ordered Si$_{0.375}$Sn$_{0.375}$Ge$_{0.25}$O$_{2}$ (No. 2) by ML-DFT-r2SCAN (remark: without LO-TO splitting) → top zone-centre optical mode 1034 cm^-1
BaBe2As2 (Pnma), (001) surface by ML-r²SCAN+rVV10 → ionization potential (IP) 3.38 eV
titanium silicon carbide deposited on silicon (111), with interfacial Cl by ML-r²SCAN with HSE06 band edges (remark: this method failed a lab check) → barrier height Φ$_{Bn}$ 0.37 eV
Si0.15625Ge0.84375/GaAs0.75P0.25 on Si(001) by ML-HSE06 with spin–orbit coupling (remark: this method failed a lab check) → barrier height for electrons going from Si$_{0.15625}$Ge$_{0.84375}$ to GaAs$_{0.75}$P$_{0.25}$ 0.13 eV
amorphous Ti53Al29Zr18 oxide by ML-DFT-r2SCAN (remark: a learned potential made the glass) → zero-frequency dielectric constant 21.5
amorphous InZnSnO$_{x}$ (In:Zn:Sn = 53:25:22) by ML-r²SCAN+rVV10 (remark: a learned potential made the glass) → formation energy -1.73 eV/atom
Ac$_{3}$LaTi$_{6}$O$_{18}$ (No. 9) by ML-DFT-HSE06 → predicted E$_{g}$ 4.13 eV
PdGe (palladium monogermanide) (No. 191), (0001) facet by ML-RPBE → E$_{ads}$(N) from RPBE 1.27 eV
Ag$_{2}$Zn$_{3}$O$_{4}$(11$\bar{2}$0) slab (No. 156) by ML-DFT-PBEsol → surface energy σ 0.85 J m⁻²
Cd$_{x}$Zn$_{1-x}$O (x = 0.125)/Al$_{x}$Ga$_{1-x}$N (x = 0.125) interface on GaN(0001) by ML-HSE06 with spin–orbit coupling (remark: this method failed a lab check) → barrier height for electrons going from Cd$_{0.125}$Zn$_{0.875}$O to Al$_{0.125}$Ga$_{0.875}$N 0.83 eV
TbCuO$_{2}$ (No. 194) by ML-DFT-r2SCAN → bulk modulus K 130 GPa
Ag$_{2}$BeSnSe$_{4}$ (No. 82), tin monovacancy (V$_\text{Sn}$), in the growth that favours it most by ML-r²SCAN+rVV10 with HSE06 band edges (remark: further charges may be stable) → E$_{form}$ (E$_{F}$ at midgap) 2.26 eV